# Predictions of a model fitted to DFT for known or invented materials

The (001) surface plane of orthorhombic palladium monosilicide (PdSi) (Pnma) was studied in ML-r2SCAN meta-GGA, where its work function equals 4.65 eV.

Within ML-HSE06 hybrid DFT, orthorhombic CdInAsS (Pmn2₁) is found to have an electronic permittivity of 7.73.